These calculated values have been blurred a little, so none is exact.

Here the upper bound on the migration barrier (in all three dimensions) for interstitial Si diffusion in orthorhombic YF$_3$ (No. 62, q = +4) (remark: 1 of the search's elastic bands or relaxations gave no result, which could hide a lower path) is given by approximate DFT-r2SCAN as about 2.51 eV.
Result for W migration by the interstitial mechanism in LaAlO3 (R-3c, rhombohedral, charge +2, unpaired electrons: 2) (remark: If the spin changes on the way, to 0 unpaired electrons, the barrier in r2SCAN could be as low as 1.05 eV, or lower if opposite spins part; If the spin changes on the way, to 0 unpaired electrons, the barrier in HSE06 could be as low as 1.02 eV, or lower if opposite spins part), approximate DFT-r2SCAN level, upper bound on the migration barrier (in all three dimensions): 1.20 eV.
The upper bound on the migration barrier (in all three dimensions) for Au migration by the interstitial mechanism in SiO2 (P3221, α-quartz, charge +1), according to approximate DFT-r2SCAN, is 1.26 eV.
Property: upper bound on the migration barrier (in all three dimensions); system: interstitial K diffusion in hexagonal La$_2$O$_3$ (No. 164, q = +1); approximate DFT-r2SCAN value: 3.18 eV.
Next is Ta migration by the interstitial mechanism in YF3 (Pnma, orthorhombic, charge +5) (remark: The lowest form's or the saddle's largest moves, in the smaller cell and then in HSE06, add up to over 0.8 Å, so HSE06's value is less sure), where approximate DFT-r2SCAN puts the upper bound on the migration barrier (in all three dimensions) at 1.8 eV.
Method: approximate DFT-r2SCAN; property: upper bound on the migration barrier (in all three dimensions); structure: S migration by the interstitial mechanism in Y3Al5O12 (Ia-3d, garnet, charge -2) (remark: r2SCAN's barrier changed by +0.52 eV from the smaller supercell to the larger, so it may not be converged in the cell's size; In r2SCAN a form with the displaced host atom further from the guest, or the host further rearranged, lies up to 0.4 eV below the lowest compact form); value: about 2.30 eV.
If approximate DFT-r2SCAN is used for interstitial La diffusion in ordered zinc-blende In$_{0.5}$Ga$_{0.5}$As (No. 115, q = +3), the resulting upper bound on the migration barrier (in all three dimensions) is about 1.22 eV.
Using approximate DFT-r2SCAN, we find that the upper bound on the migration barrier (in all three dimensions) for interstitial Sn diffusion in θ-Al$_2$O$_3$ (No. 12, q = +4) (remark: r2SCAN's barrier changed by +0.51 eV from the smaller supercell to the larger, so it may not be converged in the cell's size; In r2SCAN a form with the displaced host atom further from the guest, or the host further rearranged, lies up to 0.4 eV below the lowest compact form; The r2SCAN search in 100 sites also met a path whose top is at only about 1.6 eV) is 2.54 eV.
For vacancy-assisted diffusion of substitutional In on Ti sites in anatase TiO$_2$ (No. 141, q = -5) (remark: The guest and the vacancy have formal charges of one sign, so they may repel, and be kept together only by the definition), approximate DFT-r2SCAN gives the upper bound on the migration barrier (in all three dimensions) as about 2.23 eV.
For interstitial Ag diffusion in corundum Al$_2$O$_3$ (No. 167, q = +1), approximate DFT-r2SCAN gives the upper bound on the migration barrier (in all three dimensions) as 1.78 eV.
If you need the upper bound on the migration barrier (in all three dimensions) for interstitial B diffusion in tetragonal ZrO$_2$ (No. 137, q = +3) (remark: With this defect the whole of the smaller supercell can distort from the tetragonal structure, and fall in r2SCAN by 0.2 eV), approximate DFT-r2SCAN gives about 2.23 eV.
For reference, the approximate DFT-r2SCAN upper bound on the migration barrier (in all three dimensions) for interstitial Pd diffusion in monoclinic HfO$_2$ (No. 14, q = +2) is 3.8 eV.
Estimated upper bound on the migration barrier (in all three dimensions) for vacancy-assisted diffusion of substitutional Ag on Co sites in hcp Co (No. 194) (approximate DFT-r2SCAN): 1.23 eV.
With exchange and correlation described by approximate DFT-r2SCAN, the upper bound on the migration barrier (in all three dimensions) for interstitial Zn diffusion in zircon-type HfSiO$_4$ (No. 141, q = 0) is 2.03 eV.
The approximate DFT-r2SCAN functional places the upper bound on the migration barrier (in all three dimensions) for Mo migration by the interstitial mechanism in GaN (P63mc, wurtzite, charge +2, unpaired electrons: 2) at 1.97 eV.
As for interstitial Br diffusion in 4H-SiC (No. 186, q = -1), the upper bound on the migration barrier (in all three dimensions) with approximate DFT-r2SCAN comes out at about 1.78 eV.
In approximate DFT-r2SCAN, the upper bound on the migration barrier (within the (0 0 1) plane) associated with N migration by the interstitial mechanism in InGaZnO4 (P2/m, ordered crystalline, charge -1) is 1.5 eV.
Evaluating the upper bound on the migration barrier (within the (2 0 -1) plane) for interstitial P diffusion in θ-Al$_2$O$_3$ (No. 12, q = -1) (remark: The lowest form's or the saddle's largest moves, in the smaller cell and then in HSE06, add up to over 0.8 Å, so HSE06's value is less sure) with approximate DFT-r2SCAN gives 3.46 eV.
